intermetallic CaHf2NiPt5(0001) (P63/mmc); ML-r²SCAN; work function φ 3.3 eV
PtCoO2(11-20) [R-3m]/Cu2HgSiTe4(001) [I-42m] interface; ML-r²SCAN+rVV10 with HSE06 band edges (remark: this method failed a lab check); n-SBH 0.3 eV
amorphous Ta50Ni40Ba10; ML-r²SCAN (remark: a learned potential made the glass); volumetric mass density 11.9 g cm⁻³
BL MnBi2Te4; ML-r²SCAN+rVV10 (remark: this method failed a lab check); work of adhesion (W_ad) 0.30 J/m^2
hafnium gallium cobalt antimonide (Hf21Ga6Co2Sb24) (P42/mnm), (110) slab; ML-r²SCAN; work function φ 4.3 eV
lanthanum scandium nickel phosphide (La6ScNi11P5) (Cm); ML-r²SCAN; resistivity ρ at 300 K 126 μΩ·cm
ScBSbO5 (Pnc2); ML-r²SCAN; ion-clamped dielectric constant 4.5
melt-quenched amorphous Si0.77Y0.23O1.56N0.21; ML-r²SCAN (remark: a learned potential made the glass); predicted band gap (tail states included) 4.0 eV